Estimates, from a fitted model

# ML-estimated band gap [eV]; ML-estimated bulk modulus [GPa]; ML-estimated formation energy [eV/atom]
LaTi0.9V0.1O3 0.40 157 -3.54
KErMo3Se3S5 1.07 50 -1.13
Se3H2O10 [P-1, No. 2] 4.54 21.8 -0.72
SnSe0.74S0.26 0.92 34.4 -0.48
In9CsSe14 1.78 28.1 -0.71
Na2GaH4BrO4 5.20 30.9 -1.56
Sm4Se2.95S0.05O4 1.89 88 -3.03
CsTi0.1W1.9O6 3.08 86 -2.31